According to ML-r²SCAN+rVV10 with HSE06 band edges, the HfS₂(0001)/Cd₂GeAs₄(001) interface has a conduction band step from Cd₂GeAs₄ to HfS₂ of -0.4 eV.
According to ML-DFT (r2SCAN), Y₆C₃Te in #11 has a cohesive energy including spin-orbit coupling of 5.6 eV atom⁻¹.
At the ML-DFT (r2SCAN) level, Sr2MgGe in Amm2 shows an interband contribution to ε_2 at 1 eV of 14.
At the ML-DFT (r2SCAN) level, Ca₃Al₇Si₅Ir₃ in #22 shows a bare intraband plasma frequency ħω_p of 2.5 eV.
At the ML-HSE06, on the structure from r²SCAN, of the electrons alone, at long wavelengths level, Ba₃FeCoO₆ in #167 shows a double refraction of 0.18.
At the ML-r²SCAN+rVV10 level, LiTl(100)/FeNi(001) shows a contact potential difference Φ(LiTl) − Φ(FeNi) of -1.3 eV.
According to ML-r²SCAN+rVV10, AlH2SBr3 in Pmn21 has an effective mass of holes in the c direction of 4 m₀.
At the ML-DFT (r2SCAN) level, V₅Nb₄Ni in #123 shows a cell volume per atom of 15 A^3/atom.
At the ML-DFT (r2SCAN) level, Hf2V2Ga2Ir5Pd11 in P-4m2 shows an optical dielectric constant (real part, 633 nm) of 1.
According to ML-r²SCAN shifted to the HSE06 gap + spin-orbit coupling, CsBiGeS4 in P21/c has a birefringence (λ = 589 nm) of 0.25.
According to ML-DD-r²SCANH with spin-orbit coupling, BaMgGeS₄ in #43 has an E_g^dir − E_g (DD-r2SCANH) of 0.05 eV.
At the ML-DFT (r2SCAN) level, NaSr3BiO6 in R-3c shows a mean sound velocity v_m of 3.3 km/s.